Estimated by a model fitted to DFT

Calculations on La(111)/corundum-structured Ga2O3(11−20) with ML-predicted r2SCAN+rVV10 (remark: this method failed a lab check: a work of adhesion's change between two substrates) yield a separation work of 3.21 J m-2.
Calculations on a film of rhombohedral Bi(0001) on rhombohedral LaCuO2(01-12) with ML-predicted r2SCAN+rVV10 (remark: this method failed a lab check: work of separation) yield an ideal work of separation (W_sep) of 0.45 J m-2.
Calculations on a film of monoclinic Nb2Se(001) on hexagonal SrPd5(11-21) with ML-predicted r2SCAN+rVV10 yield an ideal work of separation (W_sep) of 2.18 J m-2.
With ML-predicted r2SCAN+rVV10, we obtain for CuAu(101)/NiSi2(111) (remark: this method has passed no lab check, and failed one on pairs that react) a separation work of 2.58 J m-2.
With ML-predicted r2SCAN+rVV10, we obtain for Fm-3m Pt(111) on F-43m BAs(110) (remark: this method failed a lab check: work of separation) an ideal work of separation (W_sep) of 2.96 J m-2.
Calculations on Sn(100)/LiYF4(101) with ML-predicted r2SCAN+rVV10 (remark: this method failed a lab check: a work of adhesion's change between two substrates) yield a separation work of 0.28 J m-2.
With ML-predicted r2SCAN+rVV10, we obtain for a film of cubic Ca(100) on monoclinic Y2Si2O7(110) (remark: this method failed a lab check: work of separation) an ideal work of separation (W_sep) of 0.93 J m-2.
Calculations on Co(0001)/ReO3(110) with ML-predicted r2SCAN+rVV10 (remark: this method has passed no lab check, and failed one on pairs that react) yield a separation work of 1.49 J m-2.
Calculations on a film of hexagonal Mg(0001) on trigonal ZrS2(0001) with ML-predicted r2SCAN+rVV10 (remark: this method failed a lab check: work of separation) yield an ideal work of separation (W_sep) of 0.77 J m-2.
Calculations on a film of cubic MgAu(100) on orthorhombic Sb2S3(100) with ML-predicted r2SCAN+rVV10 (remark: this method failed a lab check: work of separation) yield an ideal work of separation (W_sep) of 1.67 J m-2.
With ML-predicted r2SCAN+rVV10, we obtain for a film of hexagonal Tm(0001) on B2 HoRh(111) an ideal work of separation (W_sep) of 3.25 J m-2.
Calculations on a film of monoclinic Ni5Ge3(110) on orthorhombic Y3Ge4(001) with ML-predicted r2SCAN+rVV10 yield an ideal work of separation (W_sep) of 2.55 J m-2.